| Formula | Symmetry | System | Functional | Remark | Result |
|---|---|---|---|---|---|
| Fm-3m Cs2TeCl6(100) on I41/amd GdVO4(110) | - | - | ML-r2SCAN+rVV10 with HSE06 band edges | 4f levels left out | ΔE<sub>v</sub> (Cs<sub>2</sub>TeCl<sub>6</sub> relative to GdVO<sub>4</sub>) 1.73 eV |
| Ca<sub>3</sub>Sc<sub>2</sub>O<sub>6</sub> | I4/mmm | - | ML-r2SCAN | - | electronic contribution to the dielectric constant 3.84 |
| tetragonal zirconia | - | Zr<sub>i</sub> defect | ML-r2SCAN with HSE06 band edges | further charges may be stable | E(+1/0) - E<sub>VBM</sub> 4.33 eV |
| Al3ZnSe2O7F9 | P-1 | - | ML-r2SCAN | - | formation energy from the elements -2.47 eV per atom |
| amorphous SiO2/HfO2 with an oxide layer of 50% Ag and 50% V | - | - | ML-r2SCAN | a learned potential made the glass; this method failed a lab check; the HfO2 is largely crystalline | gate threshold voltage shift -0.616 V |
| Li2Sc2CO2 | R-3m | - | ML-r2SCAN | - | effective mass of holes 0.55 mₑ |
| Cmcm Fe3Al2Si4(010) on Cmc21 Mg2PN3(100) | - | - | ML-r2SCAN+rVV10 with HSE06 band edges | this method failed a lab check | Schottky barrier Φ<sub>n</sub> 2.60 eV |
| Zn<sub>2</sub>In<sub>6</sub>B | Fm-3m | (111) slab | ML-RPBE | - | hydrogen adsorption energy calculated with the RPBE functional 0.20 eV |
| a-B:H (5 at.% H, 2.896 g/cm3) | - | - | ML-r2SCAN+rVV10 | a learned potential made the glass | E<sub>form</sub> 0.29 eV per atom |
| La<sub>4</sub>CuIr<sub>3</sub> | P4/mmm | - | ML-r2SCAN | - | predicted bandgap 0.00 eV |
| a-Si<sub>32.7</sub>La<sub>2.8</sub>O<sub>54.2</sub>N<sub>10.3</sub> | - | - | ML-r2SCAN | a learned potential made the glass | static dielectric constant ε<sub>0</sub> 5.89 |
| K3Be3Ni2H21Os | P21 | - | ML-r2SCAN | - | m<sub>e</sub>* 2.24 mₑ |
| C (carbon) | P6<sub>3</sub>/mmc | isolated Ni solute atom | ML-r2SCAN+rVV10 | - | solution energy E<sub>sol</sub> (elemental solute reference) 5.54 eV |
| amorphous Ti55Nb31Si14 oxide | - | - | ML-r2SCAN+rVV10 | a learned potential made the glass | E-modulus 92 GPa |
| Y<sub>2</sub>Mn<sub>2</sub>C<sub>3</sub> | C2/m | - | ML-r2SCAN | - | plasma frequency ω<sub>p</sub> 2.37 eV |
| amorphous Ca<sub>0.8</sub>La<sub>0.2</sub>O<sub>1.1</sub> on top of 1L molybdenum disulfide | - | - | ML-r2SCAN with hybrid band edges | a learned potential made the glass; this method failed a lab check | conduction band offset (barrier for electrons) 3.23 eV |